At the ML-r2SCAN+rVV10 level, monolayer PbI2 on Tl(0001) shows an unrelaxed work of separation W_sep of 0.27 J/m^2.
At the ML-DFT (r2SCAN) level, WRu on amorphous HfO2 with 2 O/nm² between them (remark: a learned potential made the glass) shows an unrelaxed work of separation of 2.74 J/m^2.
At the ML-r2SCAN with hybrid band edges level, the amorphous La0.8Y0.2O1.5/GaSb interface (remark: a learned potential made the glass; this method failed a lab check) shows a conduction band offset (CBO, the insulator minus the semiconductor) of 2.25 eV.
At the ML-r2SCAN+rVV10 level, Na7Yb7V3Se4S16 (Cmmm) shows a bulk modulus of 48.1 GPa.
According to ML-DFT (r2SCAN), NiGe on GaP(001) has an interface energy per unit area of 1.15 J/m^2.
According to ML-r2SCAN+rVV10, BaAu3GaS4 (P212121) has an average electron effective mass of 0.52 m_0.
According to ML-DFT (r2SCAN), V5Sn3B (0001) (P63/mcm) has an E_vac − E_F of 3.88 eV.
According to ML-DFT (r2SCAN), the Ni_La–La_Ni double antisite in LaNi2 (P63/mmc) (charge: 0) has a ΔE for site exchange of a nearby atom pair of 2.80 eV.
According to ML-r2SCAN with HSE06 band edges, a film of CrSi on Si(110) (remark: this method failed a lab check) has a Schottky barrier to the conduction band of 0.49 eV.
According to ML-r2SCAN+U+rVV10, the (10-1) surface of Ni3(PO4)2·8H2O (C2/m) has a VBM depth below vacuum of 6.15 eV.
At the ML-r2SCAN+rVV10 with HSE06 band edges level, substitutional F on the S site in tin(IV) sulfide (P-3m1) (remark: further charges may be stable) shows a (+1/0) donor level above the valence band of 2.03 eV.
At the ML-DFT (r2SCAN) level, LaVO2(IO3)4·H2O (P21) shows a bulk modulus of 35.9 GPa.